Within ML-r2SCAN+rVV10, H8C5SO2 [Pbcm] is found to have a minimum lattice thermal conductivity of 1.0 W/(m K).
monoclinic Sr2SnO2S2 [C2/m, #12] was studied in ML-r2SCAN, where its minimum lattice thermal conductivity equals 0.75 W/(m K).
Within ML-r2SCAN, tetragonal Ca2Au4Al3Ge [P-4m2, #115] (remark: probably metallic, and in good metals electrons carry most of the heat) is found to have a minimum lattice thermal conductivity of 0.55 W/(m K).
monoclinic Pd8Au2Te [C2/m, #12] was studied in ML-r2SCAN (remark: probably metallic, and in good metals electrons carry most of the heat), where its minimum lattice thermal conductivity equals 0.64 W/(m K).
La5Ru3As2 [I213] was studied in ML-r2SCAN (remark: probably metallic, and in good metals electrons carry most of the heat), where its minimum lattice thermal conductivity equals 0.49 W/(m K).
Hf6CuZn2 [C2/m] was studied in ML-r2SCAN (remark: probably metallic, and in good metals electrons carry most of the heat), where its minimum lattice thermal conductivity equals 0.63 W/(m K).
monoclinic Mg3Ni2Sn4 [C2/m, #12] was studied in ML-r2SCAN (remark: probably metallic, and in good metals electrons carry most of the heat), where its minimum lattice thermal conductivity equals 0.56 W/(m K).
monoclinic Ta6NCo2 [C2/m, #12] was studied in ML-r2SCAN (remark: probably metallic, and in good metals electrons carry most of the heat), where its minimum lattice thermal conductivity equals 0.9 W/(m K).
Pu2Sc2Te3Au [Cm] was studied in ML-r2SCAN (remark: probably metallic, and in good metals electrons carry most of the heat), where its minimum lattice thermal conductivity equals 0.44 W/(m K).
Within ML-r2SCAN, ScB2 [P6/mmm] (remark: probably metallic, and in good metals electrons carry most of the heat) is found to have a minimum lattice thermal conductivity of 3.0 W/(m K).
Within ML-r2SCAN, cubic elemental manganese (Mn) [Im-3m, #229] (remark: probably metallic, and in good metals electrons carry most of the heat) is found to have a minimum lattice thermal conductivity of 1.0 W/(m K).
phosphammite ((NH4)2HPO4) was studied in ML-r2SCAN+rVV10, where its minimum lattice thermal conductivity equals 1.5 W/(m K).
triclinic SrMn(PO4)2 [P-1, #2] was studied in ML-r2SCAN+U, where its minimum lattice thermal conductivity equals 1.4 W/(m K).
orthorhombic Pt7Co [Pmmm, #47] was studied in ML-r2SCAN (remark: probably metallic, and in good metals electrons carry most of the heat), where its minimum lattice thermal conductivity equals 0.76 W/(m K).
Within ML-r2SCAN, orthorhombic Zn2Rh [Cmcm, #63] (remark: probably metallic, and in good metals electrons carry most of the heat) is found to have a minimum lattice thermal conductivity of 1.0 W/(m K).
Ca3Ir4Al4 [R3m] was studied in ML-r2SCAN (remark: probably metallic, and in good metals electrons carry most of the heat), where its minimum lattice thermal conductivity equals 0.72 W/(m K).